Estimated by a model fitted to DFT

Calculations on a nearest-neighbor pair of a F atom at an interstitial site and a Co interstitial in zinc-blende InP with surrogate HSE06 yield a binding energy at E_F = the valence band's top of 0.24 eV.
Calculations on the first-neighbour pair formed by one In atom in place of a host Hf atom and one S atom in place of a host O atom in HfO2 [Pca21] with ML-HSE06 yield a defect-pair binding energy for In_Hf(-1) + S_O(+4) → In_Hf–S_O(+3) of 1.4 eV.